Learned estimates of DFT results for real and hypothetical materials

crystal, space group, case, method, surface energy σ [J m-2]
MoBi₃Sn₃Hf₃Dy₃O₂₅, "I-4, no. 82", (1 0 0) face, ML-r²SCAN, 1.1
Al₂KRbBr₈, "R-3, no. 148", (0001) face, ML-r2SCAN+rVV10, 0.1
Nb2V3Si4, P21/c, (102) surface, ML-r²SCAN, 2.3
AlZn₃Sr₂Ge₄, "P-4m2, no. 115", (2 0 1) face, ML-r²SCAN, 0.7
CuGeTe₂, "I-42d, no. 122", (1 1 0) face, ML-r2SCAN+rVV10, 0.4
CuNb2O6, P-1, (111) surface, ML-r2SCAN+U, 0.7
Mn6CdZnO8, P4/mmm, (100) surface, ML-r²SCAN, 0.8
Ga₃ZrY, "Immm, no. 71", (0 0 1) face, ML-r²SCAN, 1.3
C₁₄H₁₀N₄, "P2₁/c, no. 14", (0 1 1) face, ML-r2SCAN+rVV10, 0.1
HoNi3S4, Pm-3n, (321) surface, ML-r²SCAN, 0.9
Cd27Be6As2Se35, P1, (001) surface, ML-r²SCAN, 0.4
La₂Cs₄I₂NCl₁₃, "Ibam, no. 72", (0 1 0) face, ML-r2SCAN+rVV10, 0.2
Hf₃MgO₉, "P2₁/m, no. 11", (1 0 -2) face, ML-r²SCAN, 0.9
Sr2OSe, I-42d, (102) surface, ML-r²SCAN, 0.6
GaZnVGe, "Cmmm, no. 65", (1 0 1) face, ML-r²SCAN, 1.1
Rh₂AlTi, "R-3m, no. 166", (0001) face, ML-r²SCAN, 2.0